ML-r2SCAN+rVV10 gives C$_{13}$H$_{13}$O$_{5}$PCr (P-1, triclinic) an average electron effective mass of 9.2 m_0. ML-r2SCAN+rVV10 predicts that Rb$_{2}$Ge$_{8}$Se$_{12}$Br$_{5}$F$_{5}$ (P2$_{1}$, monoclinic) has an average electron effective mass of 0.53 m_0. ML-r2SCAN+rVV10 predicts that potassium tin tribromide (KSnBr$_{3}$) (Cmcm, orthorhombic) has an average electron effective mass of 0.49 m_0. ML-r2SCAN+rVV10 predicts that ScCsCl$_{2}$F$_{2}$ (P4/mmm, tetragonal) has an average electron effective mass of 2.40 m_0. ML-r2SCAN+rVV10 predicts that SnZrMgO$_{4}$ (P-1, triclinic) has an average electron effective mass of 0.87 m_0. ML-r2SCAN+U predicts that Tl$_{2}$SbF$_{6}$ (Immm, orthorhombic) has an average electron effective mass of 1.78 m_0. ML-r2SCAN predicts that K$_{3}$Na$_{4}$Si$_{3}$BCl$_{22}$ (Imm2, orthorhombic) has an average electron effective mass of 0.91 m_0. ML-r2SCAN predicts that Nb$_{4}$Mg$_{3}$O$_{12}$Cl$_{2}$ (R-3m, rhombohedral) has an average electron effective mass of 1.16 m_0. ML-r2SCAN+rVV10 predicts that Cr$_{3}$Mg$_{4}$Ca$_{3}$SrO$_{17}$ (R3c, rhombohedral) has an average electron effective mass of 11.7 m_0. ML-r2SCAN+rVV10 predicts that YNa$_{2}$RbCl$_{6}$ (R3, rhombohedral) has an average electron effective mass of 9.5 m_0. ML-r2SCAN+U predicts that NbSnCoO$_{6}$ (P-31m, trigonal) has an average electron effective mass of 1.28 m_0. ML-r2SCAN predicts that CaAl12O19 (P63mc) has an average electron effective mass of 0.45 m_0.